Machine-learning estimates, not calculations

crystal	symmetry	case	theory	remark	result
Sc2O3	Ia-3	diffusing Fe interstitials in charge state +3, bixbyite	estimated r2SCAN	-	migration barrier 1.62 eV
silicon	-	Be interstitial paired with a Fe atom at an interstitial site	estimated HSE06	shallow levels aren't counted	distance of the +1/0 level below the conduction band 0.29 eV
α-quartz SiO2	P3221	1NN complex of the I_O substitutional defect with a single Nb atom replacing Si	surrogate HSE06	-	binding energy (positive if they attract) (I_O(+1) + Nb_Si(+1) → I_O–Nb_Si(+2)) -0.38 eV
GaAs	F-43m	Re migration by the interstitial mechanism, zinc-blende, charge +3	ML-estimated HSE06	-	long-range migration barrier 1.54 eV
CaF2	Fm-3m	As substituting for F and Sr substituting for Ca side by side	ML-HSE06	shallow levels aren't counted	charge transition level (+1/0) below the conduction band minimum 5.7 eV
wurtzite AlN	-	1NN complex of In at a site normally held by Al with Zr occupying one Al site	ML-estimated HSE06	shallow levels aren't counted	ε(+1/0) above the valence band maximum 4.49 eV
monoclinic HfO2	P21/c	H_i interstitial beside substitutional Se on the O sublattice	ML-estimated HSE06	-	reaction energy gain for Se_O(+2) + H_i(+1) → Se_O–H_i(+3) -0.05 eV
rock-salt MgO	-	Ag substituting for Mg immediately neighbouring Te on the O sublattice	ML-HSE06	-	binding energy (positive if they attract) (Ag_Mg(-1) + Te_O(0) → Ag_Mg–Te_O(-1)) 0.56 eV
crystalline InGaZnO4, with Ga and Zn ordered in rows	-	Li_Ga-Co_i pair	surrogate HSE06	-	binding energy of the +1 complex 2.62 eV
beta-Ga2O3	-	Cd on Ga's site next to N on O's site	ML-predicted HSE06	-	energy gain upon Cd_Ga(-1) + N_O(+4) → Cd_Ga–N_O(+3) 1.72 eV
wurtzite BeO	-	F_i interstitial beside a Sb_Be substitution	ML-HSE06	-	binding energy (positive if they attract) (Fermi level at the conduction band's bottom) -0.47 eV
hexagonal La2O3	-	one Mn atom in an interstitial position next to N at a site normally held by O	ML-predicted HSE06	-	energy lowering upon pairing, N_O(+3) + Mn_i(+3) → N_O–Mn_i(+6) -0.38 eV
bulk hexagonal BN	-	I_N-S_N complex	surrogate HSE06	-	reaction energy gain for I_N(0) + S_N(-1) → I_N–S_N(-1) 0.63 eV
GaN	P63mc	Li_Ga–V_Ga pair carrying total charge -5, wurtzite	ML-HSE06	-	diffusion barrier 1.87 eV
zinc-blende ZnS	-	first-neighbour pair formed by P occupying one Zn site and one Hf atom in place of a host Zn atom	estimated HSE06	shallow levels aren't counted	thermodynamic charge transition level (+1/0) from the valence band 2.87 eV
4H-SiC	-	Sn_Si-Ta_C pair	ML-predicted HSE06	shallow levels aren't counted	0/-1 ionization level above the VBM 2.92 eV
α-Al2O3	-	1NN complex of one Sn atom in place of a host Al atom with a single O vacancy	ML-estimated HSE06	-	binding energy (positive if they attract) (Sn_Al(-1) + v_O(0) → Sn_Al–v_O(-1)) 1.88 eV
In0.5Ga0.5As, with In and Ga in alternate (001) planes (the real alloy is mostly random)	-	complex of Ba occupying one In site and substitutional Be on the Ga site at nearest-neighbour separation	ML-predicted HSE06	shallow levels aren't counted	-1/-2 ionization level above the VBM 0.5 eV
SiGe	F-43m	interstitial Cr atoms carrying total charge +3, ordered zinc-blende	ML-r2SCAN	-	activation energy for migration 1.26 eV
CdTe	-	Mo atom at an interstitial site carrying total charge +1, zinc-blende	surrogate r2SCAN	-	long-range migration barrier 0.72 eV
diamond	-	one Te atom in place of a host C atom and the C vacancy side by side	surrogate HSE06	-	neutral complex dissociation energy 11.66 eV
zinc-blende InP	F-43m	single Be atom replacing In and the Ge-on-In substitution side by side	ML-HSE06	-	binding energy (positive if they attract) (Be_In(-1) + Ge_In(+1) → Be_In–Ge_In(0)) 0.23 eV
ZnSe	F-43m	S on the Se site paired with a Se vacancy [0], zinc-blende	ML-r2SCAN	-	rate-limiting migration barrier 2.18 eV
LiTaO3	-	interstitial Na atom in the +1 charge state, rhombohedral	ML-estimated r2SCAN	-	diffusion barrier 1.77 eV